Estimated by a model fitted to DFT

{"compound": "InP", "system": "Na replacing In paired with Nb replacing In", "method": "ML-estimated HSE06", "binding energy (positive if they attract) (Na_In(-2) + Nb_In(+1) → Na_In–Nb_In(-1)) [eV]": 0.74}
{"compound": "monoclinic ZrO₂", "system": "Ba replacing Zr paired with Lu replacing Zr", "method": "ML-predicted HSE06", "binding energy (positive if they attract) (Ba_Zr(-2) + Lu_Zr(-1) → Ba_Zr–Lu_Zr(-3)) [eV]": -0.25}
{"compound": "monoclinic HfO2", "space_group": "P21/c", "system": "Ag on Hf's site next to interstitial Li", "method": "ML-estimated HSE06", "binding energy (positive if they attract) (Ag_Hf(-3) + Li_i(+1) → Ag_Hf–Li_i(-2)) [eV]": 1.61}
{"compound": "rutile SnO₂", "system": "Sn-site vacancy paired with a C interstitial", "method": "ML-estimated HSE06", "binding energy (positive if they attract) (v_Sn(0) + C_i(+2) → v_Sn–C_i(+2)) [eV]": 5.74}
{"compound": "4H-SiC", "space_group": "P63mc", "system": "Cl on C's site next to Sc on Si's site", "method": "ML-predicted HSE06", "binding energy (positive if they attract) (Fermi level at mid-gap) [eV]": 2.28}
{"compound": "GaN", "system": "C replacing Ga paired with a C interstitial", "method": "estimated HSE06", "binding energy (positive if they attract) (C_Ga(+1) + C_i(0) → C_Ga–C_i(+1)) [eV]": 2.98}
{"compound": "α-SnO", "system": "In replacing Sn paired with Te replacing O", "method": "ML-HSE06", "binding energy (positive if they attract) (In_Sn(-1) + Te_O(0) → In_Sn–Te_O(-1)) [eV]": 0.08}
{"compound": "CdTe", "system": "Ag replacing Cd paired with Sn replacing Cd", "method": "ML-estimated HSE06", "binding energy (positive if they attract) (Ag_Cd(-1) + Sn_Cd(0) → Ag_Cd–Sn_Cd(-1)) [eV]": 0.11}